Estimates, from a fitted model

Columns: ML-estimated elastic constant c12 [gigapascals]; ML-estimated Debye θ [K]
MoC (molybdenum monocarbide): 225 756
lithium magnesium hydride (LiMgH): 17.6 587
Ni0.64Rh1.36: 179 463
Ta0.31B2Mo0.69: 134 681
potassium lead fluoride (KPbF3): 19.7 210
Al3Pt6Pb2: 122 223
In8AlP6As3: 50.0 289
EuH2S2: 16.6 237
intermetallic Fe0.14Ni0.86: 154 457
intermetallic Ta0.9W0.1: 160 267
Sr(HO)2: 29.1 337
intermetallic Ru0.18Re0.82: 266 419
SrFeAs3O10: 55 389
NaHgCl3 (sodium trichloromercurate): 16.8 149
intermetallic Zr1.7Cr1.3: 68 290
intermetallic Cd2Sc: 49.8 261
V2Si2Mo3Ir2: 184 430
Al0.8Co0.22Ru0.66Rh6.32 [Pm-3m]: 184 427
Co2Ti1.71Sn0.29: 123 425
intermetallic Mn2NiAu: 108 270
SnSiO4: 65 571
LiCdF3: 48.1 361
zirconium nickel germanide (Zr3Ni4Ge5): 104 420
intermetallic Al0.2Re0.8: 242 346
Mn0.43Co0.57: 125 440
europium zinc selenide (Eu3ZnSe4): 19.6 215
Dy6GaPS13: 42.1 292
Ca0.08Al1.92Ga0.08Fe0.18Ni0.74O4: 166 738
LiCaF3: 39.9 548
MgTe0.04O0.96 [F-43m]: 96 828
yttrium silver germanide (YAgGe): 53 336
rubidium samarium niobium arsenide (Rb14SmNb2As9): 12.1 145